crystal, space group, method, absorption cross section per unit volume of a small sphere in water from 700 to 1350 nm [μm²/μm³]
Mg4RhZn3, "P-6, #174", ML-DFT-r2SCAN, 3.35